Machine-learning estimates, not calculations

Calculations on the 1NN complex of C substituting for O with one W atom in place of a host Zr atom in monoclinic ZrO2 with ML-estimated HSE06 yield a neutral complex dissociation energy of 3.4 eV.
Calculations on one Sr atom in place of a host Hf atom paired with substitutional As on the Hf site at nearest-neighbour distance in polar orthorhombic HfO2 with ML-estimated HSE06 yield an energy released by the reaction As_Hf(-1) + Sr_Hf(-2) → As_Hf–Sr_Hf(-3) of 0.09 eV.
With ML-predicted HSE06, we obtain for Mn at an interstitial site next to Mn at an interstitial site in α-Al2O3 a stabilization energy of the pair in Mn_i(+2) + Mn_i(+3) → Mn_i–Mn_i(+5) of -1.42 eV.
With estimated HSE06, we obtain for one Au atom in place of a host Si atom immediately neighbouring Y substituting for Si in 4H-SiC a E_B (neutral) of 0.58 eV.